Predictions of a model fitted to DFT:

With ML-r2SCAN meta-GGA, we obtain for ordered Mg$_{0.5}$Cd$_{0.5}$Se in Cm a CBM effective mass of 0.18 mₑ.
With ML-r2SCAN meta-GGA, we obtain for the rubidium bismuth tungsten oxide Rb$_6$Bi$_4$W$_3$O$_{18}$ in C2/c a static relative permittivity of 17.
With ML-r2SCAN meta-GGA, we obtain for SrLaIn4Pd4 in I4mm an electron-phonon resistivity at 300 K of 31 μΩ-cm.
With ML-r2SCAN meta-GGA, we obtain for MgBeH4 in I41/a a formation energy per atom of -0.1 eV per atom.
With ML-r2SCAN meta-GGA, we obtain for amorphous SiO2/HfO2 with an oxide layer of 75% Ba and 25% Ag (remark: a learned potential made the glass; this method failed a lab check; the HfO2 is largely crystalline) a ΔV$_{th}$ of -1.34 V.
Calculations on interstitial H in Ca$_2$CdSbP in Cmc2$_1$ with ML-r²SCAN+rVV10 with HSE06 band edges (remark: further charges may be stable) yield an E(+/0) - E$_{VBM}$ of 0.5 eV.
With ML-r²SCAN+rVV10, we obtain for CoS$_2$ (100)/CaO (100) (remark: this method failed a lab check) a W$_{sep}$ of 0.5 J/m2.
With ML-r²SCAN with HSE06 band edges, we obtain for interstitial Gd in Gd2Lu3In3S9 in C2221 (remark: further charges may be stable) an E(+/0) - E$_{VBM}$ of 1.4 eV.
Calculations on the copper nickel fluoride CuNiF$_4$ in P2$_1$/c with ML-r2SCAN meta-GGA (remark: without LO-TO splitting) yield a top zone-centre optical mode of 538 cm^-1.
Calculations on Sc3Zn2Se4 in C2/m with ML-r²SCAN+rVV10 yield a formation energy per atom of -1.4 eV per atom.
Calculations on F on S's site in BaThS4 in P21 (in the growth that favours it most) with ML-r²SCAN with HSE06 band edges (remark: further charges may be stable) yield a formation energy (E$_F$ = E$_g$/2) of 1.2 eV.
With ML-HSE06 hybrid DFT, we obtain for RbHoP$_4$O$_{12}$ in P2$_1$/c (remark: 4f levels left out) a predicted band gap E$_g$ of 7.6 eV.
Calculations on the manganese yttrium chromium oxide MnYCr$_4$O$_7$ in Cmc2$_1$ with ML-r²SCAN+U yield a formation energy per atom of -2.4 eV per atom.
With ML-r2SCAN meta-GGA, we obtain for AlN (0001) contacted by Mo$_3$Ga an interface energy of 2.7 J/m2.
With ML-HSE06 hybrid DFT, we obtain for N on O's site in SnGeO4 in Cmmm (remark: further charges may be stable) an E(0/-) - E$_{VBM}$ of 2.3 eV.
Calculations on Fe$_3$Al$_3$Ag$_2$ intermetallic in Cmmm with ML-r2SCAN meta-GGA yield a predicted band gap E$_g$ of 0.0 eV.